At the ML-r2SCAN+rVV10 level, CaRa3In2O6Cl2 (No. 4) shows a modulus of rigidity of 35.4 GPa.